Estimates for ideal, clean interfaces

Within ML-r²SCAN+rVV10, a film of PtIn2(111) on LaRu2(100) is found to have a work of separation per unit area of 2.35 J m-2.